Estimated by a model fitted to DFT

* rhombohedral YI3 (0001) covered by fcc Pd (110): ML-r2SCAN+rVV10 (remark: this method failed a lab check: work of separation) interface separation energy 0.89 J/m2
* rock-salt MgO (100) covered by hexagonal Hf2S (10-10): ML-r2SCAN+rVV10 (remark: this method failed a lab check: work of separation) interface separation energy 0.38 J/m2
* orthorhombic P (010) covered by orthorhombic SrNbO3 (100): ML-r2SCAN+rVV10 (remark: this method failed a lab check: work of separation) interface separation energy 1.32 J/m2
* Pm-3m FeNi3(111) on F-43m AlSb(111)A: ML-r2SCAN+rVV10 (remark: this method failed a lab check: work of separation) interface separation energy 2.39 J/m2
* cubic ScAl3 (100) covered by orthorhombic Cr3C2 (101): ML-r2SCAN+rVV10 interface separation energy 3.66 J/m2
* fcc Pd (111) covered by rutile RuO2 (110): ML-r2SCAN+rVV10 interface separation energy 1.83 J/m2
* hexagonal C (0001) covered by fcc Ag (111): ML-r2SCAN+rVV10 interface separation energy 0.45 J/m2
* Pm-3m ErMg(111) on Fm-3m Na2O(111): ML-r2SCAN+rVV10 (remark: this method failed a lab check: work of separation) interface separation energy 1.01 J/m2
* cubic YPt3 (100) covered by NiAs-type RhTe (10-10): ML-r2SCAN+rVV10 interface separation energy 2.19 J/m2
* P63/mmc Ti3AlC2(0001) on P-4m2 Si3Ge(112) [diamond structure (110)]: ML-r2SCAN+rVV10 (remark: this method failed a lab check: work of separation) interface separation energy 3.84 J/m2
* rhombohedral BaNiF6 (11-20) covered by tetragonal CuGaS2 (101): ML-r2SCAN+rVV10 interface separation energy 0.66 J/m2
* orthorhombic Te2SO7 (010) covered by hexagonal NiAs (10-10): ML-r2SCAN+rVV10 (remark: this method failed a lab check: work of separation) interface separation energy 0.11 J/m2
* tetragonal AcOCl (001) covered by hexagonal ScB2 (10-11): ML-r2SCAN+rVV10 (remark: this method failed a lab check: work of separation) interface separation energy 0.47 J/m2
* orthorhombic GeF2 (101) covered by orthorhombic Al4CO4 (110): ML-r2SCAN+rVV10 interface separation energy 1.23 J/m2
* cubic ScNiBi (110) covered by perovskite YCrO3 (001): ML-r2SCAN+rVV10 interface separation energy 1.77 J/m2
* rhombohedral GeTe (11-20) covered by hexagonal AuSn (0001): ML-r2SCAN+rVV10 (remark: this method failed a lab check: work of separation) interface separation energy 1.08 J/m2
* cubic TiW (100) [bcc (100)] covered by WC-type MoP (0001): ML-r2SCAN+rVV10 interface separation energy 4.99 J/m2
* hexagonal Dy (0001) covered by cubic Ti2C (111): ML-r2SCAN+rVV10 interface separation energy 3.32 J/m2
* Pm-3m SrMg(100) on I41md TaP(001): ML-r2SCAN+rVV10 interface separation energy 2.85 J/m2
* tetragonal W5Si3 (101) covered by tetragonal Pt3Ge (101): ML-r2SCAN+rVV10 interface separation energy 3.77 J/m2
* Pm-3m ScRh3(111) on C2/m Pt3Si(11-1): ML-r2SCAN+rVV10 interface separation energy 4.42 J/m2
* C (001) (diamond structure) covered by Rh (111): ML-r2SCAN+rVV10 (remark: this method failed its lab check) work of interfacial separation per unit area 3.93 J/m2
* C15 ZrW2 (110) covered by rhombohedral LaCuO3 (11-20): ML-r2SCAN+rVV10 interface separation energy 5.68 J/m2
* Cmce Bi2TeO6(110) on Cmc21 Bi2GeO5(110): ML-r2SCAN+rVV10 interface separation energy 1.98 J/m2
* orthorhombic ScSi (111) covered by tetragonal MoO2 (100): ML-r2SCAN+rVV10 interface separation energy 2.43 J/m2
* orthorhombic LaFeO3 (100) covered by tetragonal Pd4Se (100): ML-r2SCAN+rVV10 (remark: this method failed a lab check: work of separation) interface separation energy 1.53 J/m2
* B2 TiRe (100) covered by tetragonal TiGa3 (101): ML-r2SCAN+rVV10 interface separation energy 4.89 J/m2
* defect chalcopyrite ZnAl2Se4 (001) covered by cubic ZrMo2 (100): ML-r2SCAN+rVV10 (remark: this method failed a lab check: work of separation) interface separation energy 2.52 J/m2
* rhombohedral PdCoO2 (0001) covered by orthorhombic ZrSi (010): ML-r2SCAN+rVV10 interface separation energy 4.88 J/m2
* Pm-3m Ni3Si(110) on Pm-3m TiRu(100): ML-r2SCAN+rVV10 interface separation energy 5.15 J/m2
* tetragonal MoSi2 (101) covered by tetragonal Zr2Si (101): ML-r2SCAN+rVV10 interface separation energy 3.7 J/m2
* cubic Rb2Te (110) covered by orthorhombic Pt2Ge3 (100): ML-r2SCAN+rVV10 (remark: this method failed a lab check: work of separation) interface separation energy 0.95 J/m2